Q: What does ML-r2SCAN+rVV10 give for the YbHg(110)/KLaS₂(101̄4) interface?
A: The interface dipole potential is 0.99 eV.

Task: estimate the ML-r2SCAN+rVV10 result for P-3m1 CaCd2Sb2(0001) on P42/mnm TiO2(100), fit 3.
Answer: interface dipole potential -1.16 eV

Q: What does ML-r2SCAN+rVV10 give for Pm-3m KMgF3(110) on Fd-3m Ge(110)?
A: The interface dipole potential is -1.11 eV.

Q: What does ML-r2SCAN+rVV10 give for the TiAl(101)/NaCl(100) interface, lattice match 3?
A: The interface dipole potential is 1.70 eV.